Surrogate-model predictions for known or invented materials (not first-principles results):

Calculations on Ga3Ge3In2 (Pmmm) with ML-r2SCAN yield a predicted VBM–CBM gap of 0.0 eV.
With ML-r²SCAN+rVV10, we obtain for the (310) surface of Au3Sn5P6 (I-43m) a valence band maximum below the vacuum level of 4.9 eV.
With ML-r²SCAN+rVV10, we obtain for cubic VN(100) deposited on monoclinic Bi2Se3O10(110) (remark: this method failed a lab check) a work of separation (WoS) of 0.8 J/m^2.
Calculations on a neutral N vacancy in Y3CdN (Imma) (N-rich) with ML-r2SCAN yield a defect formation energy of 4.6 eV.
With ML-r2SCAN, we obtain for a-P0.71Co0.21B0.08 (remark: a learned potential made the glass) a ΔEf of -0.2 eV atom⁻¹.
Calculations on Ti6TaIr5 (R-3m) with ML-HSE06 yield a predicted VBM–CBM gap of 0.0 eV.
Calculations on AgF7La2 (R-3m) with ML-r2SCAN yield a high-frequency relative permittivity of 2.6.
Calculations on SrBAlO4 (Pnma) with ML-r2SCAN yield an electronic part of the relative permittivity at the r²SCAN level of 2.9.